compound  space group  functional  average linear thermal expansivity at T = 300 K [ppm/°C]
SrPd2P2  #139  ML-DFT-r2SCAN  17.7